# ML estimates for possibly hypothetical materials (not simulated directly)

I4/mmm Ba₂PbO₄(001)/I4₁/amd TaBO₄(110)
functional: ML-r2SCAN+rVV10
remark: this method failed a lab check
work of separation W_sep: 0.82 J m⁻²